The ML-estimated shear modulus of Y0.99Eu0.01OBr is 25.7 GPa.
Among its properties, InScN2 has an ML-estimated shear modulus of 113 gigapascals.